F₃Ra₃Se (R3̄)
functional: ML-r2SCAN+rVV10 shifted to the HSE06 gap
static index of refraction (electronic only): 2.26